Estimates, from a fitted model

ML-estimated thermal conductivity λ [W/(m K)]
TaTl3Te4 0.378
LiBiS 5.1
Sc2Sm3Se7 1.05
CuFe2As2H2Se10 1.51
HfSiNi 7.5
PbLa2Se4 0.88
Te0.9Ga0.1 0.83
FeNb6Te2 8.2